Surrogate-model predictions

ML-estimated r2SCAN+rVV10 predicts that MgCu₂(100) (Fd3̄m) deposited on LaSe(100) (Fm3̄m) has a work of separation of 1.4 J/m2.
ML-estimated r2SCAN+rVV10 predicts that YZn(100) (Pm3̄m) deposited on MoO₂(100) (P2₁/c) has a work of separation of 3.12 J/m2.
ML-estimated r2SCAN+rVV10 gives PtCoO₂(0001) (R3̄m) deposited on DyH₂(111) (Fm3̄m) a work of separation of 5.04 J/m2.
ML-estimated r2SCAN+rVV10 predicts that TiO₂(100) (P4₂/mnm) deposited on LuPO₄(100) (I4₁/amd) has a work of separation of 0.48 J/m2.
ML-estimated r2SCAN+rVV10 gives Ga(010) on TeO2(101) (paratellurite structure) (remark: this method failed a lab check: a work of adhesion's change between two substrates) a work of separation of 0.63 J/m2.
ML-estimated r2SCAN+rVV10 predicts that Tb(101̄0) (P6₃/mmc) deposited on OsP₂(010) (Pnnm) (remark: this method failed a lab check: work of separation) has a work of separation of 3.29 J/m2.
ML-estimated r2SCAN+rVV10 gives Y₂C₃(100) (I4̄3d) deposited on WC(101̄0) (P6̄m2) a work of separation of 2.97 J/m2.
ML-estimated r2SCAN+rVV10 predicts that LaPb₃(111) (Pm3̄m) deposited on NiTe₂(0001) (P3̄m1) has a work of separation of 0.94 J/m2.
ML-estimated r2SCAN+rVV10 gives Y₂C₃(100) (I4̄3d) deposited on NaBr(100) (Fm3̄m) (remark: this method failed a lab check: work of separation) a work of separation of 0.54 J/m2.
ML-estimated r2SCAN+rVV10 gives Bi(011̄2) (R3̄m) deposited on SiO₂(101̄1) (P3₂21) (remark: this method failed a lab check: work of separation) a work of separation of 1.01 J/m2.
ML-estimated r2SCAN+rVV10 predicts that NbAs₂(201̄) (C2/m) deposited on Sr₂ZnN₂(110) (I4/mmm) (remark: this method failed a lab check: work of separation) has a work of separation of 1.36 J/m2.
ML-estimated r2SCAN+rVV10 gives Zr₃Si(100) (P4₂/n) deposited on LuMg(110) (Pm3̄m) a work of separation of 2.69 J/m2.